These calculated values have been blurred a little, so none is exact

approximate HSE06 predicts that interstitial Cr in the +1 charge state in WSe2 (bulk 2H, unpaired electrons: 5) has a migration barrier (within the (0 0 1) plane) of 0.65 eV.
approximate r2SCAN predicts that Mg_int carrying total charge +2 in GeO2 (rutile) has a migration barrier (along [0 0 1]) of 0.35 eV.
approximate r2SCAN gives Si_Ti bound to a nearest-neighbour Ti vacancy in the -4 charge state in TiO2 (anatase) a migration enthalpy (along [1 0 0]) of 2.74 eV.
approximate HSE06 gives mobile interstitial O in charge state 0 in InGaAs2 (P-4m2) (ordered zinc-blende) a migration enthalpy (within the (0 0 1) plane) of 1.93 eV.
approximate r2SCAN predicts that interstitial La in the +3 charge state in Y2O3 (Ia-3) (bixbyite) has a long-range migration barrier (in all three dimensions) of 1.99 eV.
approximate r2SCAN predicts that vacancy-mediated boron diffusion in NiSi (Pnma) (orthorhombic, on Si's site, paired with a vacancy of Si) has a migration barrier (along [0 1 0]) of 1.1 eV.
approximate r2SCAN gives P(i) in charge state +5 in CaF2 (fluorite-type) (remark: 7 of the search's elastic bands or relaxations gave no result, which could hide a lower path; In r2SCAN a form with the displaced host atom further from the guest, or the host further rearranged, lies up to 0.1 eV below the lowest compact form; In r2SCAN the search met a form with two or more host atoms on other elements' sites, 2.6 eV under the path's top) a kinetic barrier to long-range diffusion (in all three dimensions) of 2.63 eV.
approximate r2SCAN gives N_P–V_P pair [-1] in GaP (zinc-blende) a migration energy (in all three dimensions) of 2.31 eV.
approximate r2SCAN predicts that the 0 state of Te on the As site paired with a As vacancy in AlAs (zinc-blende) has a migration energy (in all three dimensions) of 2.67 eV.
approximate r2SCAN predicts that Ge migration by the vacancy mechanism in SnO2 (P42/mnm) (rutile, on Sn's site, paired with a vacancy of Sn, charge -4) (remark: r2SCAN's barrier changed by -0.31 eV from the smaller supercell to the larger, so it may not be converged in the cell's size) has a migration barrier (in all three dimensions) of 2.45 eV.
approximate r2SCAN predicts that mobile interstitial Li, q = +1 in GaAs (F-43m) (zinc-blende) has an energy barrier for diffusion (excluding formation) (in all three dimensions) of 0.46 eV.
approximate r2SCAN gives Ca migration by the vacancy mechanism in YOF (R-3m) (rhombohedral, on Y's site, paired with a vacancy of Y, charge -4) (remark: The guest and the vacancy have formal charges of one sign, so they may repel, and be kept together only by the definition) an activation energy for migration (within the (0 0 1) plane) of 3.16 eV.
approximate r2SCAN predicts that Fe on interstitial sites, q = 0 in WS2 (bulk 2H, unpaired electrons: 2) has a migration barrier (within the (0 0 1) plane) of 1.23 eV.
approximate r2SCAN gives Ge on interstitial sites in charge state +4 in bixbyite In2O3 (remark: r2SCAN's barrier changed by -0.67 eV from the smaller supercell to the larger, so it may not be converged in the cell's size) a rate-limiting migration barrier (in all three dimensions) of 1.25 eV.
approximate HSE06 predicts that the 0 state of W_int in BAs (F-43m) (zinc-blende) (remark: In r2SCAN the search met a form with two or more host atoms on other elements' sites, 2.8 eV under the path's top) has an activation energy for migration (in all three dimensions) of 3.38 eV.
approximate r2SCAN predicts that migration of the vanadium interstitial in zinc monoxide (+3 charge state, unpaired electrons: 2) (remark: In r2SCAN a form with the displaced host atom further from the guest, or the host further rearranged, lies up to 0.3 eV below the lowest compact form) has a migration barrier (in all three dimensions) of 1.09 eV.